ML-r²SCAN gives the (311) surface of Sm2FeS4 in Fd-3m a specific surface energy of 0.64 J m-2.

ML-r²SCAN predicts that a (1 1 1)-oriented surface of U$_{2}$Ni$_{21}$B$_{6}$ in No. 225 has a specific surface energy of 2.15 J m-2.

ML-r²SCAN predicts that the (20-1) surface of Al2Co3Ni4 in C2/m has a specific surface energy of 2.31 J m-2.

ML-r2SCAN+rVV10 predicts that a (1 0 3)-oriented surface of magnesium germanium diphosphide in No. 122 has a specific surface energy of 1.02 J m-2.

ML-r²SCAN gives a (1 0 -2)-oriented surface of Ag$_{3}$Y$_{7}$Ge$_{2}$S$_{8}$ in No. 2 a specific surface energy of 0.63 J m-2.

ML-r²SCAN predicts that a (1 0 0)-oriented surface of SmSF in No. 129 has a specific surface energy of 0.90 J m-2.

ML-r²SCAN predicts that the (10-10) surface of LaCu3O6 in P31m has a specific surface energy of 0.79 J m-2.

ML-r²SCAN predicts that a (11-20)-oriented surface of ZnSi$_{23}$Sb in No. 160 has a specific surface energy of 1.39 J m-2.

ML-r²SCAN gives the (010) surface of Ba13Sb11H36 in P-1 a specific surface energy of 0.35 J m-2.

ML-r2SCAN+rVV10 gives the (100) surface of Y3Si3O10F in P21/c a specific surface energy of 1.18 J m-2.

ML-GGA-PBEsol predicts that a (0 1 0)-oriented surface of Ba$_{4}$Dy$_{6}$O$_{13}$ in No. 45 has a specific surface energy of 0.98 J m-2.

ML-r2SCAN+rVV10 gives a (0 1 0)-oriented surface of PdZrF$_{8}$ in No. 29 a specific surface energy of 0.36 J m-2.